Estimates from a network trained on simulations for materials that may not exist (not simulated directly):

cubic VW (space group No. 227), vanadium vacancy diffusion, path: the easiest / ML-r2SCAN on a learned potential's paths / diffusion energy barrier: 0.9 eV
hexagonal iron diboride (FeB2) (space group No. 191), B vacancy diffusion, path: the easiest / ML-r2SCAN on a learned potential's paths / diffusion energy barrier: 0.9 eV
rhombohedral potassium niobate (KNbO3) (space group No. 161), K vacancy diffusion, ion charge: 1, path: the easiest / ML-r2SCAN on a learned potential's paths / diffusion energy barrier: 1.7 eV
rhombohedral Ti5Pt2Mo3 (space group No. 166), Ti vacancy diffusion, path: the easiest / ML-r2SCAN on a learned potential's paths / diffusion energy barrier: 1.1 eV